Machine-learning estimates, not calculations

m-zirconia, arsenic-cadmium pair (As_Zr–Cd_Zr) by surrogate HSE06 => association energy ((As_Zr-Cd_Zr)′′′′′ formed from As_Zr′′′ + Cd_Zr′′, positive means attraction) -0.68 eV
tungstenite (tungsten disulfide) [P6₃/mmc], rhenium-antimony pair (Re_W–Sb_W) by ML-predicted HSE06 => association energy (neutral pair from neutral constituents, positive means attraction) 1.47 eV
low quartz (silica), selenium-zirconium pair (Se_O–Zr_Si) by ML-HSE06 => association energy ((Se_O-Zr_Si)• formed from Se_O• + Zr_Si×, positive means attraction) 0.8 eV
β-silicon nitride, tin-titanium pair (Sn_Si–Ti_Si) by ML-predicted HSE06 (remark: shallow levels aren't counted) => (-3/-2) charge transition level above the VBM 4.63 eV
cuprite cuprous oxide [Pn3̄m], interstitial germanium (Geᵢ) diffusion, net charge 0 by ML-predicted HSE06 => migration barrier 0.59 eV
gallium nitride (GaN), carbon-tungsten pair (C_N–W_Ga) by ML-HSE06 => association energy (Fermi energy at the valence band edge, positive means attraction) 1.2 eV
4H-silicon carbide, beryllium-phosphorus pair (Be_C–P_C) by ML-HSE06 => association energy ((Be_C-P_C)′ formed from Be_C′′ + P_C•, positive means attraction) 0.94 eV
disilicon dinitride oxide (Si₂N₂O) [Cmc2₁], sodium-potassium pair (Na_Si–Kᵢ) by estimated HSE06 => association energy ((Na_Si-Kᵢ)′′ formed from Na_Si′′′ + Kᵢ•, positive means attraction) 2.89 eV
cassiterite (tin dioxide), scandium-cobalt pair (Sc_Sn–Coᵢ) by ML-HSE06 => association energy (neutral pair from neutral constituents, positive means attraction) 2.91 eV
silicon (Si), bismuth-manganese pair (Bi_Si–Mnᵢ) by ML-estimated HSE06 (remark: shallow levels aren't counted) => (+1/+2) charge transition level below the CBM 0.51 eV
WC-type tantalum nitride [P6̄m2], migration of the B_N–v_N pair by ML-r2SCAN => migration barrier 4.53 eV
bixbyite indium oxide [Ia3̄], magnesium-manganese pair (Mg_In–Mnᵢ) by estimated HSE06 => association energy (Fermi energy at the conduction band edge, positive means attraction) 0.83 eV